Surrogate-model predictions

Within ML-estimated HSE06, the Hf monovacancy directly beside a single N atom replacing O in monoclinic HfO2 is found to have a charge-neutral pair binding energy of 4.17 eV.

Within ML-predicted HSE06, the Mn_Al-Cl_i pair in α-Al2O3 (R-3c) is found to have a binding energy associated with Mn_Al(0) + Cl_i(+1) → Mn_Al–Cl_i(+1) of 0.98 eV.

Within surrogate HSE06, a complex of As at a site normally held by N and C at a site normally held by N at nearest-neighbour separation in wurtzite AlN is found to have a binding energy (positive if they attract) (As_N(+2) + C_N(+1) → As_N–C_N(+3)) of 1.74 eV.

Within ML-HSE06, a complex of a vacancy on the C sublattice and interstitial Si at nearest-neighbour separation in 4H-SiC (P63mc) is found to have a reaction energy gain for v_C(0) + Si_i(0) → v_C–Si_i(0) of 5.67 eV.